Within ML-r2SCAN+rVV10 with HSE06 band edges, the 1L MoTe2/Ni(100) interface (remark: this method failed a lab check) is found to have an electron barrier height of 0.71 eV.
Within ML-r2SCAN+rVV10 with HSE06 band edges, the 1L h-BN/TiS2 interface (remark: this method failed a lab check) is found to have an electron barrier height of 3.99 eV.
the 1L GeS/Sb(01-12) interface was studied in ML-r2SCAN+rVV10 with HSE06 band edges (remark: this method failed a lab check), where its electron barrier height equals 1.14 eV.
Within ML-r2SCAN+rVV10 with HSE06 band edges, the 1L MoTe2/Al(110) interface (remark: this method failed a lab check) is found to have an electron barrier height of 0.45 eV.
the 1L HfSe2/Sn(100) interface was studied in ML-r2SCAN+rVV10 with HSE06 band edges (remark: this method failed a lab check), where its electron barrier height equals 0.23 eV.
Within ML-r2SCAN+rVV10 with HSE06 band edges, monolayer PdS2 on Fe(110) (remark: this method failed a lab check) is found to have an electron barrier height of 0.92 eV.
the 1L BiOI/Pt(100) interface was studied in ML-r2SCAN+rVV10 with HSE06 band edges (remark: this method failed a lab check), where its electron barrier height equals -0.25 eV.
Within ML-r2SCAN+rVV10 with HSE06 band edges, the 1L WSSe (Se side down)/Au(100) interface (remark: this method failed a lab check) is found to have an electron barrier height of 1.14 eV.
monolayer SnO on Al(110) was studied in ML-r2SCAN+rVV10 with HSE06 band edges (remark: this method failed a lab check), where its electron barrier height equals 1.63 eV.
the 1L BiOBr/Ga(010) interface was studied in ML-r2SCAN+rVV10 with HSE06 band edges (remark: this method failed a lab check), where its electron barrier height equals -0.29 eV.
Within ML-r2SCAN+rVV10 with HSE06 band edges, the 1L α-In2Se3 (tetrahedral In down)/Ru(10-11) interface (remark: this method failed a lab check) is found to have an electron barrier height of 0.25 eV.
Within ML-r2SCAN+rVV10 with HSE06 band edges, the 1L ZrS2/ZrSiS interface (remark: this method failed a lab check) is found to have an electron barrier height of 0.28 eV.
the 1L α-In2Se3 (tetrahedral In down)/HfSiS interface was studied in ML-r2SCAN+rVV10 with HSE06 band edges (remark: this method failed a lab check), where its electron barrier height equals 0.68 eV.
monolayer WSe2 on V(110) was studied in ML-r2SCAN+rVV10 with HSE06 band edges (remark: this method failed a lab check), where its electron barrier height equals 0.82 eV.
Within ML-r2SCAN+rVV10 with HSE06 band edges, the 1L MoSSe (Se side down)/TiN(110) interface (remark: this method failed a lab check) is found to have an electron barrier height of 0.46 eV.
the 1L ZrS2/Ir(111) interface was studied in ML-r2SCAN+rVV10 with HSE06 band edges (remark: this method failed a lab check), where its electron barrier height equals 0.67 eV.
Within ML-r2SCAN+rVV10 with HSE06 band edges, the 1L SnO/Pt(111) interface (remark: this method failed a lab check) is found to have an electron barrier height of 1.79 eV.
Within ML-r2SCAN+rVV10 with HSE06 band edges, the 1L BiOBr/Sn(100) interface (remark: this method failed a lab check) is found to have an electron barrier height of -0.33 eV.
the 1L antimonene/Mo(111) interface was studied in ML-r2SCAN+rVV10 with HSE06 band edges (remark: this method failed a lab check), where its electron barrier height equals 1.03 eV.
Within ML-r2SCAN+rVV10 with HSE06 band edges, the 1L TiS3/Ca2N interface (remark: this method failed a lab check) is found to have an electron barrier height of 0.13 eV.
the 1L Sb2Te3/CoSi2(110) interface was studied in ML-r2SCAN+rVV10 with HSE06 band edges (remark: this method failed a lab check), where its electron barrier height equals -0.12 eV.
Within ML-r2SCAN+rVV10 with HSE06 band edges, the 1L WSi2N4/Pd(100) interface (remark: this method failed a lab check) is found to have an electron barrier height of 1.08 eV.
the 1L arsenene/Ti(0001) interface was studied in ML-r2SCAN+rVV10 with HSE06 band edges (remark: this method failed a lab check), where its electron barrier height equals 1.14 eV.
Within ML-r2SCAN+rVV10 with HSE06 band edges, the 1L SnSe/graphite interface (remark: this method failed a lab check) is found to have an electron barrier height of 1.34 eV.
Within ML-r2SCAN+rVV10 with HSE06 band edges, the 1L MoS2/As(01-12) interface (remark: this method failed a lab check) is found to have an electron barrier height of 0.40 eV.
the 1L SnS/Pt3Sn(111) interface was studied in ML-r2SCAN+rVV10 with HSE06 band edges (remark: this method failed a lab check), where its electron barrier height equals 1.07 eV.
monolayer MoSi2N4 on NiSi2(111) was studied in ML-r2SCAN+rVV10 with HSE06 band edges (remark: this method failed a lab check), where its electron barrier height equals 0.83 eV.
Within ML-r2SCAN+rVV10 with HSE06 band edges, the 1L SnO/TaSe2 interface (remark: this method failed a lab check) is found to have an electron barrier height of 3.06 eV.
Within ML-r2SCAN+rVV10 with HSE06 band edges, the 1L MoSe2/Tl(0001) interface (remark: this method failed a lab check) is found to have an electron barrier height of 0.36 eV.
Within ML-r2SCAN+rVV10 with HSE06 band edges, the 1L Sb2Te3/Ru(10-10) interface (remark: this method failed a lab check) is found to have an electron barrier height of -0.13 eV.
monolayer Bi2Te3 on Bi(01-12) was studied in ML-r2SCAN+rVV10 with HSE06 band edges (remark: this method failed a lab check), where its electron barrier height equals -0.65 eV.
Within ML-r2SCAN+rVV10 with HSE06 band edges, the 1L ZrNCl/Cd(0001) interface (remark: this method failed a lab check) is found to have an electron barrier height of 0.12 eV.